However they are worded, all statements below give machine-learned estimates of the named method's results, not calculations or measurements. Some random noise has been added.

The predicted dopant segregation energy (positive if the dopant prefers the semiconductor interior to every interface site) for Si on the Ge sublattice at the Er5Si3/Ge(111) interface (remark: an idealized interface), using surrogate r2SCAN, is about -0.27 eV.
When Ga substituting for Si in the interfacial region of Ni5Ga3 (relaxed from COD 1523251)/Si(001) (remark: an idealized interface) is treated with surrogate r2SCAN, the best-site segregation energy is -0.78 eV.
Entry for Mg on a host lattice site sitting between the TiPdGe film and the SiGe(001) surface (remark: an idealized interface): surrogate r2SCAN segregation energy (negative when the best interface site is more stable than a site inside the semiconductor) = -1.5 eV.
System: an interface between amorphous CaO and Si(001) containing the Hf_i defect (remark: an idealized interface; a learned potential made the glass); functional: surrogate r2SCAN; dopant segregation energy (positive if the dopant prefers the semiconductor interior to every interface site): -4.93 eV.
What does surrogate r2SCAN give for the dopant segregation energy of the S_i defect at the junction of Sr (fcc) and Ge(111) (remark: an idealized interface)? -3.18 eV.
Surrogate r2SCAN interfacial dopant segregation energy for substitutional B at the interface between YSb and Si(001) (remark: an idealized interface): about -0.5 eV.
Within the surrogate r2SCAN approximation, the segregation energy per dopant atom for interstitial Mn where NbNi3 meets Si(001) (remark: an idealized interface) takes the value -1.6 eV.
The table lists the surrogate r2SCAN interfacial dopant segregation energy for an extra H atom between lattice sites where NiGe (MnP type) meets Si(001) (remark: an idealized interface) as -1.1 eV.
The segregation energy (negative when the best interface site is more stable than a site inside the semiconductor) for an extra Hf atom between lattice sites at the interface of CuS2 on Si(110) (remark: an idealized interface), according to surrogate r2SCAN, is -5.6 eV.
We consider one N atom in place of a host Si atom where La meets Si(110) (remark: an idealized interface), for which the surrogate r2SCAN interfacial segregation energy is -3.3 eV.
Turning to an interface between VN and Si(110) containing Sn substituting for Si (remark: an idealized interface), the surrogate r2SCAN segregation energy per atom (most stable interface position minus a position inside the semiconductor) amounts to -0.6 eV.
Note that the surrogate r2SCAN dopant segregation energy (best interface site relative to the semiconductor interior, negative if the interface is preferred) for interstitial Zn located at the Ge(001)/Ni3Si boundary (remark: an idealized interface) is -2.2 eV.
We consider N on the Si sublattice where TaB2 meets SiGe(110) (remark: an idealized interface), for which the surrogate r2SCAN interfacial segregation energy (energy at the preferred interface site, taking the semiconductor interior as zero) is -2.55 eV.
With the surrogate r2SCAN functional, the segregation energy per atom (most stable interface position minus a position inside the semiconductor) for the HfGe/SiGe(001) heterointerface hosting a single B atom replacing Si (remark: an idealized interface) works out to -1.1 eV.
With surrogate r2SCAN, the interface segregation energy (referenced to the dopant inside the semiconductor, negative if the best interface site attracts it) for the Si-on-Ge substitution at the interface of Ge(001) with an overlayer of Ti3Rh5 (relaxed from COD 1523696) (remark: an idealized interface) is about -0.4 eV.
This section concerns Zr3Si2 (U3Si2 type) on Ge(111) with an extra Fe atom between lattice sites at the interface (remark: an idealized interface), whose segregation energy per dopant atom in surrogate r2SCAN is -2.2 eV.
For a system consisting of substitutional In at the interface of Ge(110) with an overlayer of Zr5Si3 (remark: an idealized interface), the surrogate r2SCAN bulk-to-interface segregation energy is -0.9 eV.
As for the TaGe2/Ge(111) heterointerface hosting a single As atom replacing Ge (remark: an idealized interface), the segregation energy (final minus initial energy as the dopant leaves the semiconductor interior for the best interface site) with surrogate r2SCAN comes out at -1.4 eV.
